Task: estimate the ML-r2SCAN+U result for Ag8H40Mn7Re [P-1, #2].
Answer: κ_ph,min 1.0 W/m·K

Task: estimate the ML-r2SCAN result for CaGe2Ir2MgRh2Si2 [P4/mmm, #123] (remark: probably metallic, and in good metals electrons carry most of the heat).
Answer: κ_ph,min 1.0 W/m·K

Q: What does ML-r2SCAN give for BaPdZn [P213, #198] (remark: probably metallic, and in good metals electrons carry most of the heat)?
A: The κ_ph,min is 0.37 W/m·K.

Task: estimate the ML-r2SCAN+U result for CoMo16O44 [P1, #1].
Answer: κ_ph,min 1.1 W/m·K

Task: estimate the ML-r2SCAN result for Al7Bi7Fe2O24 [C2/c, #15].
Answer: κ_ph,min 1.2 W/m·K

Q: What does ML-r2SCAN+rVV10 give for C16H16F6O8 [C2]?
A: The κ_ph,min is 1.0 W/m·K.

Q: What does ML-r2SCAN give for CaCu2Zn5 [I4/mmm, #139] (remark: probably metallic, and in good metals electrons carry most of the heat)?
A: The κ_ph,min is 0.75 W/m·K.

Task: estimate the ML-r2SCAN result for Hf2Ru3Y [P-3m1, #164] (remark: probably metallic, and in good metals electrons carry most of the heat).
Answer: κ_ph,min 0.9 W/m·K

Q: What does ML-r2SCAN give for Au2Rh3V3 [Pmmm, #47] (remark: probably metallic, and in good metals electrons carry most of the heat)?
A: The κ_ph,min is 1.0 W/m·K.

Task: estimate the ML-r2SCAN+rVV10 result for CFNPRu [Pnma, #62].
Answer: κ_ph,min 1.0 W/m·K

Task: estimate the ML-r2SCAN result for Ba2CoFe3Ga3Ni7Pd4 [P-4m2, #115] (remark: probably metallic, and in good metals electrons carry most of the heat).
Answer: κ_ph,min 0.77 W/m·K

Q: What does ML-r2SCAN give for PdW [Pm-3m] (remark: probably metallic, and in good metals electrons carry most of the heat)?
A: The κ_ph,min is 0.9 W/m·K.

Q: What does ML-r2SCAN give for AuHf2Ni [Pmn21, #31] (remark: probably metallic, and in good metals electrons carry most of the heat)?
A: The κ_ph,min is 0.61 W/m·K.

Task: estimate the ML-r2SCAN result for Ag2Ga6Pt [C2/m, #12] (remark: probably metallic, and in good metals electrons carry most of the heat).
Answer: κ_ph,min 0.58 W/m·K

Task: estimate the ML-r2SCAN result for InSiTa2 [P-62m, #189] (remark: probably metallic, and in good metals electrons carry most of the heat).
Answer: κ_ph,min 0.77 W/m·K

Task: estimate the ML-r2SCAN result for AgCa4Mg3 [Pmm2, #25] (remark: probably metallic, and in good metals electrons carry most of the heat).
Answer: κ_ph,min 0.50 W/m·K

Q: What does ML-r2SCAN give for BaRh3Ru2 [P6/mmm, #191] (remark: probably metallic, and in good metals electrons carry most of the heat)?
A: The κ_ph,min is 0.78 W/m·K.

Task: estimate the ML-r2SCAN result for Au5InRh6 [Immm, #71] (remark: probably metallic, and in good metals electrons carry most of the heat).
Answer: κ_ph,min 0.70 W/m·K

Q: What does ML-r2SCAN+U give for MgS12Si4W2 [C2, #5]?
A: The κ_ph,min is 0.61 W/m·K.

Q: What does ML-r2SCAN give for Ca5Rh2Sn [I4/mcm, #140] (remark: probably metallic, and in good metals electrons carry most of the heat)?
A: The κ_ph,min is 0.54 W/m·K.

Q: What does ML-r2SCAN give for ordered Ta0.5Nb0.5N [R3m, #160] (remark: probably metallic, and in good metals electrons carry most of the heat)?
A: The κ_ph,min is 1.9 W/m·K.

Q: What does ML-r2SCAN give for AuGa4Rh5Sc3Sn [R-3m, #166] (remark: probably metallic, and in good metals electrons carry most of the heat)?
A: The κ_ph,min is 0.81 W/m·K.

Task: estimate the ML-r2SCAN result for Mg3ZnFe6As6P [P4/m] (remark: probably metallic, and in good metals electrons carry most of the heat).
Answer: κ_ph,min 0.8 W/m·K

Q: What does ML-r2SCAN give for CdIn4SSb4 [R3m, #160]?
A: The κ_ph,min is 0.41 W/m·K.

Q: What does ML-r2SCAN give for Rh2Te7Ti [Pmmn, #59] (remark: probably metallic, and in good metals electrons carry most of the heat)?
A: The κ_ph,min is 0.46 W/m·K.

Q: What does ML-r2SCAN+rVV10 give for AsN3Sn2Zn2 [C2, #5]?
A: The κ_ph,min is 1.0 W/m·K.

Q: What does ML-r2SCAN give for B2Lu2N2Y [Cmc21, #36] (remark: probably metallic, and in good metals electrons carry most of the heat)?
A: The κ_ph,min is 1.4 W/m·K.

Q: What does ML-r2SCAN give for As2CuLa2O2Ru [P-4m2, #115] (remark: probably metallic, and in good metals electrons carry most of the heat)?
A: The κ_ph,min is 0.77 W/m·K.

Task: estimate the ML-r2SCAN result for NdMn4Al8 [I4/mmm] (remark: probably metallic, and in good metals electrons carry most of the heat).
Answer: κ_ph,min 1.3 W/m·K

Q: What does ML-r2SCAN give for Zr9Re4B [P63/mmc] (remark: probably metallic, and in good metals electrons carry most of the heat)?
A: The κ_ph,min is 0.74 W/m·K.

Task: estimate the ML-r2SCAN result for CuLa4O10Zn3 [Pm, #6].
Answer: κ_ph,min 1.0 W/m·K

Task: estimate the ML-r2SCAN result for Ca8GaIn2 [C2/m, #12] (remark: probably metallic, and in good metals electrons carry most of the heat).
Answer: κ_ph,min 0.51 W/m·K